| compound | symmetry | system | method | remark | result |
|---|---|---|---|---|---|
| interface between crystalline Pt$_3$Mo and amorphous alumina, interfacial oxygen 7 nm⁻² | - | - | ML-r²SCAN | a learned potential made the glass; this method failed a lab check | effective work function 6.32 eV |
| non-crystalline Sn$_{29.9}$Al$_{2.7}$Zn$_{1.7}$O$_{65.6}$ | - | - | ML-r2SCAN+rVV10 | a learned potential made the glass | formation energy -1.83 eV/atom |
| monolayer HfSe2 on Ta2Se | - | - | ML-r2SCAN+rVV10 with HSE06 band edges | this method failed a lab check | electron barrier 0.18 eV |
| BaTe$_4$O$_8$(PO$_4$)$_2$ | I$\bar{4}$2m | 300 K | ML-r2SCAN+U | - | isotopically pure lattice thermal conductivity 1.37 W/(m K) |
| UCrC$_2$ | Pnma | - | ML-r2SCAN, quasi-harmonic to first order | - | mean linear thermal expansion at 300 K by r2SCAN 6.1 10⁻⁶/K |
| non-crystalline Si–Y–Ta–O–N (22.6 at.% Si, 6.6 at.% Y, 5.6 at.% Ta, 58.1 at.% O and 7.2 at.% N) | - | - | ML-r²SCAN | a learned potential made the glass | formation energy -2.84 eV/atom |
| Hf$_2$O(AsO$_4$)$_2$ | C2/m | (10$\bar{1}$) surface | ML-r2SCAN+rVV10 | - | ionization energy 7.60 eV |
| Pm (0001) (P6$_3$/mmc)/barium titanate (100) (P4mm) interface | - | - | ML-r2SCAN+rVV10 with HSE06 band edges | this method failed a lab check; 4f levels left out | electron barrier 0.04 eV |